# Machine-learning estimates for materials that may not exist

ML-r²SCAN+rVV10 with HSE06 band edges predicts that rhombohedral AlF₃(0001) grown on cubic Rb₂PtCl₆(100) has an E$_v$(film) - E$_v$(substrate) of -6.23 eV.

ML-r2SCAN gives FrNb2Al2CuO8 in P21/m a m$_h$ of 5.2 m_e.

ML-r²SCAN+rVV10 with HSE06 band edges predicts that the Al (001)/trigonal boria-structured B$_2$O$_3$ (01$\bar{1}$1) interface has an n-type barrier height of 2.96 eV.

ML-r2SCAN predicts that amorphous HfO$_2$ with a largely disordered Au$_3$Ba metal gate (remark: a learned potential made the glass) has an unrelaxed W$_{ad}$ of 1.79 J m⁻².